Output of a DFT surrogate for materials that may not exist

La₃Ga₄Si₂Pd₁₅ (P6₃/mmc, #194) by ML-r²SCAN → formation energy -0.81 eV per atom